A fitted model's guesses for real and hypothetical materials.

Compound	Space group	Functional	B_0 [GPa]
Ba4S21Se3Ta8	P63/mcm, #193	ML-r2SCAN	40.9